Machine-learning estimates, not calculations

* MnAl (001) (P4/mmm)/Re (101̄0) (P6₃/mmc): ML-r2SCAN+rVV10 W_sep 4.75 J/m²
* Ca₂Si (001) (Pnma)/SbI₃ (101̄1) (R3̄): ML-r2SCAN+rVV10 W_sep 1.3 J/m²